Machine-learning estimates, not calculations

| compound | method | remark | W_sep [J/m²] |
|---|---|---|---|
| Mg(101̄1) [P6₃/mmc] grown on YCuS₂(100) [Pnma] | ML-r2SCAN+rVV10 | this method failed a lab check: work of separation | 0.78 |
| Al(001) on PbO(001) (litharge structure) | ML-r2SCAN+rVV10 | this method failed a lab check: a work of adhesion's change between two substrates | 0.4 |
| Nb₄O₅(100) [P4₂/nmc] grown on YPtSb(110) [F4̄3m] | ML-r2SCAN+rVV10 | this method failed a lab check: work of separation | 2.75 |
| Pb(111) on B-ended Ta2B(001) (CuAl2 structure) | ML-r2SCAN+rVV10 | this method has passed no lab check, and failed one on pairs that react | 1.76 |
| Cu₂ZnGeSe₄(001) [I4̄2m] grown on SiS₂(010) [Ibam] | ML-r2SCAN+rVV10 | - | 0.39 |
| Ti₅Al₂C₃(0001) [R3̄m] grown on Mn₂Au(110) [I4/mmm] | ML-r2SCAN+rVV10 | - | 3.51 |
| Pt(111) coating on Mo₂N(100) | ML-r2SCAN+rVV10 | this method has passed no lab check, and failed one on pairs that react | 4.01 |
| V(100) [Im3̄m] grown on Sn(101) [I4₁/amd] | ML-r2SCAN+rVV10 | - | 2.8 |
| P6/mmm BaAg5(11-21) on Fm-3m K2Se(110) | ML-r2SCAN+rVV10 | this method failed a lab check: work of separation | 0.68 |
| Mo₂C(010) [Pbcn] grown on LiZnN(110) [F4̄3m] | ML-r2SCAN+rVV10 | this method failed a lab check: work of separation | 2.89 |
| Ti₅Si₃(101̄1) [P6₃/mcm] grown on KNdS₂(0001) [R3̄m] | ML-r2SCAN+rVV10 | this method failed a lab check: work of separation | 0.55 |
| GdNbO₄(110) [C2/c] grown on CdCl₂(0001) [R3̄m] | ML-r2SCAN+rVV10 | - | 0.4 |
| NbAu₂(101̄0) [P6/mmm] grown on ScRh₃(111) [Pm3̄m] | ML-r2SCAN+rVV10 | - | 5.23 |
| TlInS₂(101̄0) [P6₃/mmc] grown on LiBr(100) [Fm3̄m] | ML-r2SCAN+rVV10 | - | 0.26 |
| Ag(111) [Fm3̄m] grown on MgNb₂O₆(010) [Pbcn] | ML-r2SCAN+rVV10 | this method failed a lab check: work of separation | 0.75 |
| PdCu₃(110) [Pm3̄m] grown on Ho(101̄1) [P6₃/mmc] | ML-r2SCAN+rVV10 | - | 3.69 |